Provenance: each value below was estimated by a machine-learned model emulating the named method, and none was calculated or measured. Some random noise has been added.

With the ML-estimated HSE06 functional, the trap binding energy (last interstitial only, all species neutral, positive if trapped) for the defect in Si made by adding the W interstitial to a vacancy with one C on neighbouring lattice sites works out to 4.0 eV.
Turning to a single H atom replacing O adjacent to an interstitial S atom in hafnon, HfSiO4, the ML-estimated HSE06 binding energy (drop in energy from two distant neutral defects to one neutral pair) amounts to 3.75 eV.
The ML-estimated HSE06 number for the total binding energy (fully separated minus clustered, neutral charge states throughout) of a dopant-vacancy complex of composition Zn2B2V in germanium is 2.1 eV.
The ML-estimated HSE06 prediction for the neutral-state binding energy of a single O atom replacing Si and Cl at an interstitial site in adjacent positions in the Si (Fd-3m) lattice is 2.99 eV.
Evaluating the binding energy (separated minus paired, all defects neutral) for CdTe (F-43m) containing interstitial Pd and a single Cu atom replacing Cd as nearest neighbours with ML-estimated HSE06 gives 1.3 eV.
In the ML-estimated HSE06 description of a complex of O at a site normally held by As and substitutional Fe on the Al site at nearest-neighbour separation in zinc-blende AlAs, the binding energy (cost of moving the two defects far apart, all species neutral) is 0.4 eV.
In the ML-estimated HSE06 description of HfZrO4 with Ag at an interstitial site sitting right next to Ag substituting for Hf (remark: all defects neutral), the pair binding energy is 5.1 eV.
This section concerns an interface holding a sheet density of 1.2e15 B atoms per cm² between Cu3Au(111) and C49-type TiSi2(111) (remark: this method has passed no lab check, and failed one on pairs that react), whose film-substrate work of separation (including relaxation, with the impurity remaining on the surface where it is more stable) in ML-estimated r2SCAN+rVV10 is about 2.22 J/m2.
Question: For Sb substituting for Si at an interface site in the NiP/Si(110) stack (remark: an idealized interface), what is the segregation energy in ML-estimated r2SCAN? Answer: -1.0 eV.
Going by ML-estimated HSE06, the binding energy (energy released when two neutral defects form a neutral pair) for Br at a site normally held by O and one Nb atom in an interstitial position in adjacent positions in the θ-Al2O3 lattice should be -1.0 eV.
ML-estimated HSE06 predicts the capture energy (drop in energy on adding one neutral interstitial to the neutral cluster) for the defect in germanium made by adding interstitial Ta to a monovacancy with four As substituted in its first shell to be about 1.7 eV.
Checked the ML-estimated r2SCAN dopant segregation energy (positive if the dopant prefers the semiconductor interior to every interface site) for an interstitial S atom at the plane of contact between V5Si3 and SiGe(001) (remark: an idealized interface) and got -3.4 eV.
